Output of a DFT surrogate for materials that may not exist (not calculations):

Q: What does ML-DFT (r2SCAN) give for InCuGa6 (P4/mmm)?
A: The room-temperature resistivity is 13.6 uOhm cm.

Task: estimate the ML-DFT (r2SCAN) result for SmCoP (P63/mmc).
Answer: room-temperature resistivity 53 uOhm cm

Q: What does ML-DFT (r2SCAN) give for Ta3Zn2C (P4132)?
A: The room-temperature resistivity is 85 uOhm cm.

Q: What does ML-DFT (r2SCAN) give for La2NiSb4 (Imm2)?
A: The room-temperature resistivity is 52 uOhm cm.

Q: What does ML-DFT-PBEsol give for CrPt2 (I41/amd)?
A: The room-temperature resistivity is 42.1 uOhm cm.

Task: estimate the ML-DFT (r2SCAN) result for Hg2Ni6InH9 (P-31m).
Answer: room-temperature resistivity 17.2 uOhm cm

Q: What does ML-DFT (r2SCAN) give for Sc3PbTe2 (Immm)?
A: The room-temperature resistivity is 32.3 uOhm cm.

Task: estimate the ML-DFT (r2SCAN) result for AlB (Cmcm).
Answer: room-temperature resistivity 5.0 uOhm cm

Task: estimate the ML-DFT (r2SCAN) result for Pr2Au3Ag5 (Cmc21).
Answer: room-temperature resistivity 44.7 uOhm cm

Task: estimate the ML-DFT (r2SCAN) result for ordered Nb5Sn1.5Ge1.5 (Fmm2).
Answer: room-temperature resistivity 85 uOhm cm

Task: estimate the ML-DFT (r2SCAN) result for LaCo2Cu3 (P6/mmm).
Answer: room-temperature resistivity 31.0 uOhm cm

Q: What does ML-DFT-PBEsol give for Ta3Nb5AlGa2Ru6 (Immm)?
A: The room-temperature resistivity is 40.3 uOhm cm.